{"compound": "Nb (100)/ML MoSe2 contact", "method": "ML-r2SCAN+rVV10", "unrelaxed W_sep [J m⁻²]": 2.24}
{"compound": "Ag (111)/ML MoSi2N4 contact", "method": "ML-r2SCAN+rVV10", "unrelaxed W_sep [J m⁻²]": 0.45}
{"compound": "monolayer ZrNCl on Zn(0001)", "method": "ML-r2SCAN+rVV10", "unrelaxed W_sep [J m⁻²]": 0.31}
{"compound": "RuO2 (110)/ML PdSe2 contact", "method": "ML-r2SCAN+rVV10", "unrelaxed W_sep [J m⁻²]": 0.63}
{"compound": "TiSe2/ML GaSe contact", "method": "ML-r2SCAN+rVV10", "unrelaxed W_sep [J m⁻²]": 0.25}
{"compound": "monolayer HfSe2 on TaS2", "method": "ML-r2SCAN+rVV10", "unrelaxed W_sep [J m⁻²]": 0.26}
{"compound": "ZrSiS/ML antimonene contact", "method": "ML-r2SCAN+rVV10", "unrelaxed W_sep [J m⁻²]": 0.29}
{"compound": "Ni (100)/ML SnS contact", "method": "ML-r2SCAN+rVV10", "unrelaxed W_sep [J m⁻²]": 2.76}
{"compound": "ZrSiTe/ML MoTe2 contact", "method": "ML-r2SCAN+rVV10", "unrelaxed W_sep [J m⁻²]": 0.29}
{"compound": "VS2/ML InSe contact", "method": "ML-r2SCAN+rVV10", "unrelaxed W_sep [J m⁻²]": 0.25}
{"compound": "AuIn2 (111)/ML WS2 contact", "method": "ML-r2SCAN+rVV10", "unrelaxed W_sep [J m⁻²]": 0.40}
{"compound": "HfTe2/ML ZrSe2 contact", "method": "ML-r2SCAN+rVV10", "unrelaxed W_sep [J m⁻²]": 0.24}
{"compound": "Td-WTe2/ML ZrSe2 contact", "method": "ML-r2SCAN+rVV10", "unrelaxed W_sep [J m⁻²]": 0.27}
{"compound": "RuAl (110)/ML HfS2 contact", "method": "ML-r2SCAN+rVV10", "unrelaxed W_sep [J m⁻²]": 1.61}
{"compound": "Ir (111)/ML h-BN contact", "method": "ML-r2SCAN+rVV10", "unrelaxed W_sep [J m⁻²]": 0.44}
{"compound": "Cu (110)/ML ZrSe3 contact", "method": "ML-r2SCAN+rVV10", "unrelaxed W_sep [J m⁻²]": 1.60}
{"compound": "Ir (110)/ML MoSi2N4 contact", "method": "ML-r2SCAN+rVV10", "unrelaxed W_sep [J m⁻²]": 0.77}
{"compound": "1T-TaS2/ML phosphorene contact", "method": "ML-r2SCAN+rVV10", "unrelaxed W_sep [J m⁻²]": 0.31}
{"compound": "Au (110)/ML antimonene contact", "method": "ML-r2SCAN+rVV10", "unrelaxed W_sep [J m⁻²]": 1.13}
{"compound": "W (111)/ML antimonene contact", "method": "ML-r2SCAN+rVV10", "unrelaxed W_sep [J m⁻²]": 4.39}
{"compound": "monolayer WSSe (S side down) on Mg(10-10)", "method": "ML-r2SCAN+rVV10", "unrelaxed W_sep [J m⁻²]": 0.56}
{"compound": "Ag (100)/ML ZrS2 contact", "method": "ML-r2SCAN+rVV10", "unrelaxed W_sep [J m⁻²]": 0.88}
{"compound": "AuIn2 (111)/ML HfSe2 contact", "method": "ML-r2SCAN+rVV10", "unrelaxed W_sep [J m⁻²]": 0.48}
{"compound": "NiTe2/ML PtTe2 contact", "method": "ML-r2SCAN+rVV10", "unrelaxed W_sep [J m⁻²]": 0.40}